Surrogate-model predictions

A complex of Hf substituting for Ga and substitutional La on the Ga sublattice in zinc-blende GaSb (space group F-43m) was studied in surrogate HSE06, where its defect-pair binding energy for Hf_Ga(+1) + La_Ga(0) → Hf_Ga–La_Ga(+1) equals 0.03 eV. Within estimated HSE06, Zr on La's site next to a vacancy of Al in rhombohedral LaAlO3 is found to have a defect-pair binding energy for Zr_La(+1) + v_Al(-3) → Zr_La–v_Al(-2) of 0.82 eV. Within ML-estimated HSE06, Mn on Hf's site next to interstitial Li in monoclinic HfO2 is found to have a binding energy for Mn_Hf(0) + Li_i(+1) → Mn_Hf–Li_i(+1) of 0.37 eV. The complex formed by a vanadium dopant on a Si site and a Te dopant on a Si site in 4H-silicon carbide (space group P6₃mc, no. 186) was studied in estimated HSE06, where its pairing energy for neutral defects (energy released on pairing) equals 1.24 eV.